Surrogate-model predictions

Task: estimate the ML-HSE result for interstitial vanadium diffusion in zinc-blende cadmium(II) telluride (+2 charge state).
Answer: migration barrier 0.86 eV

Q: What does estimated HSE give for the (Hf(Ce) + Al(Ce)) complex in cubic cerium(IV) oxide (remark: shallow levels aren't counted)?
A: The (+1/-1) defect level above the top of the valence band is 0.97 eV.

Q: What does surrogate r²SCAN give for Biᵢ migration in zinc-blende boron monoarsenide (+1 charge state)?
A: The migration barrier is 1.91 eV.

Q: What does estimated r²SCAN give for Taᵢ migration in bixbyite scandium(III) oxide (+5 charge state)?
A: The migration barrier is 2.51 eV.

Q: What does ML-HSE give for the (Kᵢ + Ga(Si)) complex in 4H-carborundum (P6₃mc, no. 186)?
A: The pair binding energy for (Ga(Si)-Kᵢ)[0] from Ga(Si)[-1] + Kᵢ[+1] (positive if bound) is 0.68 eV.

Q: What does ML-predicted HSE give for the (Oᵢ + P(Sn)) complex in alpha-stannous oxide?
A: The pair binding energy for (P(Sn)-Oᵢ)[-1] from P(Sn)[-1] + Oᵢ[0] (positive if bound) is 1.01 eV.

Q: What does estimated HSE give for the (Te(O) + C(O)) complex in baddeleyite (zirconium oxide)?
A: The pair binding energy for E_F = E_v + E_g/2 (positive if bound) is 1.51 eV.

Q: What does ML-predicted HSE give for the (Oᵢ + Nᵢ) complex in diamond (carbon)?
A: The pair binding energy for neutral pair from neutral constituents (positive if bound) is 2.36 eV.

Task: estimate the ML-predicted HSE result for vanadium at an interstitial site neighboring a lattice vacancy in diamond cubic elemental silicon (Fd-3m, no. 227) (remark: shallow levels aren't counted).
Answer: (+1/0) defect level below the bottom of the conduction band 0.79 eV

Task: estimate the surrogate HSE result for the (Ge(In) + Cl(As)) complex in CuAu-type In₀.₅Ga₀.₅As (ordered alloy phase).
Answer: pair binding energy for (Cl(As)-Ge(In))[+3] from Cl(As)[+2] + Ge(In)[+1] (positive if bound) -0.74 eV

Task: estimate the estimated HSE result for Cl on O's site next to F on O's site in cubic Y2O3 (Ia-3) (remark: shallow levels aren't counted).
Answer: (+2/0) defect level above the top of the valence band 4.7 eV

Task: estimate the ML-HSE result for the (Ti(Si) + O(N)) complex in Si₂N₂O (disilicon dinitride oxide) (Cmc2₁, no. 36).
Answer: pair binding energy for (O(N)-Ti(Si))[+1] from O(N)[+1] + Ti(Si)[0] (positive if bound) 0.56 eV